Estimated by a model fitted to DFT

Formula & Space group & Case & Functional & Remark & Result \\
\hline
alpha-Al₂O₃ & - & complex of barium substituting for aluminum and a carbon interstitial & surrogate HSE06 & shallow levels aren't counted & donor level (+1/0) above E_v 3.11 eV \\
monoclinic HfO₂ & - & complex of copper substituting for hafnium and phosphorus substituting for hafnium & surrogate HSE06 & shallow levels aren't counted & double acceptor level (-1/-2) above E_v 2.87 eV \\
4H-SiC & P63mc & Ag on C's site next to interstitial C & ML-predicted HSE06 & shallow levels aren't counted & donor level (+1/0) above E_v 1.45 eV \\